Estimates, from a fitted model

For each compound: ML-estimated thermal conductivity κ [W/(m K)]; ML-estimated bulk modulus [gigapascals]
AgH9Pd3Se3S8: 1.63, 24.1
Cs₃Sb₂Cl₃F₆: 0.53, 13.9
tetragonal NdGaSe₂O [P4/nmm, #129]: 1.64, 75
CsTmTe₃Hg: 0.498, 21.1
Pb₀.₉₃Sn₀.₀₇S: 1.37, 52
TbCsZnS₁₂Rh₆: 2.88, 96
Dy₂SiO₅: 3.28, 112
Ca2.88Fe0.09Mn0.03Al1.95As0.05Si3O12: 6.3, 166
Hg₃Zr₂S₇: 0.95, 46.9
ZrSbRu: 9.3, 148
Mn5Sn0.27P0.73B2: 8.9, 159
SnSbSe₃: 0.82, 37.1
KYS2O8: 2.47, 46.8
Ta₀.₂₅Nb₀.₇₅O₂: 2.46, 229
Ce2Br5: 0.81, 25.2
K3GaBiS4Se: 0.63, 26.1
SrGeN₂: 6.8, 115
Ni₈Sn₃Ge: 22.0, 157
Co₀.₀₈Zn₀.₉₂S: 5.5, 75
KTlF₄: 1.49, 45.5
KLi₀.₁₅Ag₂.₈₅Se₂: 0.333, 35.7
Ca₄OBr₆: 1.03, 29.3
Be0.95In0.05S: 20.6, 95
Y₁.₉₈Co₀.₀₂S₃: 2.53, 77